# Estimates from a network trained on simulations (not simulated directly)

Q: What does ML-r2SCAN+rVV10 give for Ca3SnO (110) (Pm-3m) grown on SiO2 (100) (P41212) (remark: this method failed a lab check)?
A: The work of separation (WoS) is 2.9 J m⁻².

Task: estimate the ML-r2SCAN+rVV10 result for P6/mmm YSi2(11-20) on Fm-3m Ni(110) (remark: this method failed a lab check).
Answer: work of separation (WoS) 3.8 J m⁻²

Task: estimate the ML-r2SCAN+rVV10 result for NiB (111) (Cmcm) grown on PaAs (100) (Fm-3m) (remark: this method failed a lab check).
Answer: work of separation (WoS) 2.5 J m⁻²

Q: What does ML-r2SCAN+rVV10 give for I4/mmm Rb2CaH4(001) on Fm-3m Cu(111), fit 4 (remark: this method failed a lab check)?
A: The work of separation (WoS) is 0.9 J m⁻².